Machine-learning estimates, not calculations

ML-predicted r2SCAN+rVV10 run on Fm-3m NdSe(100) on F-43m SiC(110) (remark: this method failed a lab check: work of separation) finished: work of separation = 1.88 J m⁻²
ML-predicted r2SCAN+rVV10 run on Pm-3m Ca3SnO(110) on Pna21 ZnSiN2(010) finished: work of separation = 1.27 J m⁻²
ML-predicted r2SCAN+rVV10 run on PdTe₂(0001) with a Ti₃AlN(111) overlayer finished: work of separation = 2.35 J m⁻²
ML-predicted r2SCAN+rVV10 run on RuAl(100) with a CuAu(110) overlayer finished: work of separation = 3.63 J m⁻²